| Crystal | Case | Functional | E_sol relative to the pure solute element [eV] |
|---|---|---|---|
| body-centered cubic Mo | Pd in dilute solid solution | ML-r2SCAN meta-GGA | 0.95 |